These calculated values have been blurred a little, so none is exact.

The approximate DFT (r2SCAN) functional places the interface segregation energy with respect to a bulk-like site in GaAs for a substitutional Mg impurity (Ga or In site) at the In0.5Ga0.5P/GaAs(001) interface (0.78×10¹⁴ per cm²) at -0.2 eV.
Going by approximate DFT (r2SCAN), the interface segregation energy with respect to a bulk-like site in Si0.5Ge0.5 for Si0.5Ge0.5 on (110) Si with Se substitution for either Ge or Si at the interface (0.6×10¹⁴ per cm²) (remark: the alloy is an ordered stand-in) should be about 0.02 eV.
Within the approximate DFT (r2SCAN) approximation, the interface segregation energy with respect to a bulk-like site in In0.5Al0.5P for substitutional Mg on the Al, Ga or In site at the In0.5Al0.5P/In0.5Ga0.5P(001) heterointerface (1.55×10¹⁴ per cm²) takes the value about -0.17 eV.
According to approximate hybrid DFT (HSE06), the interface segregation energy with respect to a bulk-like site in GaN for Se replacing N at the interface between AlN and the GaN(0001) substrate (2.85×10¹⁴ per cm²) equals about 0.0 eV.
For the interface segregation energy with respect to a bulk-like site in AlN of interstitial Cl at the AlN/GaN(0001) interface (2.85×10¹⁴ per cm²), approximate hybrid DFT (HSE06) yields about -0.4 eV.
As for P replacing N at the interface between Al0.25Ga0.75N and the GaN(0001) substrate (2.85×10¹⁴ per cm²), the interface segregation energy with respect to a bulk-like site in GaN with approximate DFT (r2SCAN) comes out at about 0.0 eV.
With approximate hybrid DFT (HSE06), the interface segregation energy with respect to a bulk-like site in Si0.5Ge0.5 for Si0.5Ge0.5 on (110) Si with Bi substitution for either Ge or Si at the interface (1.19×10¹⁴ per cm²) (remark: the alloy is an ordered stand-in) is about 0.02 eV.
At the approximate DFT (r2SCAN) level, the interface segregation energy with respect to a bulk-like site in In0.5Ga0.5As for O replacing As at the interface between In0.5Al0.5As and the In0.5Ga0.5As(001) substrate (1.44×10¹⁴ per cm²) is -0.98 eV.
Here the segregation energy from bulk Ge for the Ge/Si0.25Ge0.75(001) heterojunction with an interfacial Ge or Si atom replaced by P (0.79×10¹⁴ per cm²) (remark: the alloy is an ordered stand-in) is given by approximate DFT (r2SCAN) as about -0.01 eV.
